Machine-learning estimates, not calculations

* hexagonal LaZn5(0001) deposited on monoclinic Pt3Si(11-1): estimated r²SCAN+rVV10 work of separation 3.75 J/m²